These calculated values have been blurred a little, so none is exact

compound	symmetry	system	method	remark	result
monoclinic HfO2	-	Hf-site Y next to Hf-site Sr	approximate HSE06	the host may rearrange around Sr_Hf–Y_Hf(0); the host may rearrange around Sr_Hf(+1)	pairing energy (positive = bound) for Sr_Hf^• + Y_Hf′ → (Sr_Hf-Y_Hf)^× 0.18 eV
alpha-quartz SiO2	P3221	O-site C next to Si-site As	approximate HSE06	As_Si–C_O can rearrange into a lower defect	pairing energy (positive = bound) for neutral defects 3.49 eV